These calculated values have been blurred a little, so none is exact

| crystal | space group | system | functional | remark | result |
|---|---|---|---|---|---|
| corundum Al2O3 | - | oxygen-vacancy-assisted migration of oxygen-site sulfur, q = +2 | approximate HSE06 | - | migration barrier in all three dimensions 2.13 eV |
| cubic diamond (C) | - | Mg_C–Va_C | approximate HSE06 | - | (-/2-) CTL above the VBM 3.24 eV |
| wurtzite AlN | P63mc | B on Al's site next to a vacancy of N | approximate HSE06 | B_Al–v_N(-3) can rearrange into a lower defect; B_Al–v_N can rearrange into a lower defect | (-/3-) CTL above the VBM 5.65 eV |
| CaF2 | Fm-3m, no. 225 | point defect F_i | approximate HSE06 | - | acceptor ionization energy (0/-) 1.7 eV |
| baddeleyite (ZrO2) | - | Cl_O–F_i | approximate HSE06 | - | (2+/0) CTL below the CBM 3.63 eV |
| diamond cubic Si | Fd-3m, no. 227 | As_Si–P_Si | approximate HSE06 | - | association energy for (As_Si-P_Si)^× from As_Si^• + P_Si^• + 2 e⁻ (> 0 is attractive) 0.72 eV |
| HfSiO4 | I41/amd | Ga migration by the interstitial mechanism, zircon-type, charge +1 | approximate r2SCAN | - | ΔE_m ([0 0 1] direction) 0.13 eV |
| rhombohedral LaAlO3 | R-3c, no. 167 | N_O–Va_O | approximate HSE06 | - | association energy for (N_O-Va_O)^• from N_O′ + Va_O^•• (> 0 is attractive) 0.69 eV |
| α-quartz SiO2 | P3_221, no. 154 | point defect Hf_Si | approximate HSE06 | at or just beyond a band edge in HSE06 | acceptor ionization energy (0/-) 7.91 eV |
| rocksalt MgO | - | interstitial titanium (Ti_i) diffusion, q = +4 | approximate r2SCAN | In r2SCAN another form that isn't compact lies up to 0.3 eV below the one that the barrier counts from | migration barrier in all three dimensions 2.34 eV |
| 4H-SiC | P63mc | C on Si's site next to interstitial O | approximate HSE06 | C_Si–O_i can rearrange into a lower defect; at or just beyond a band edge in HSE06 | (0/2-) CTL above the VBM 3.13 eV |
| bcc Mo | - | interstitial fluorine (F_i) diffusion | approximate r2SCAN | - | migration barrier in all three dimensions 0.29 eV |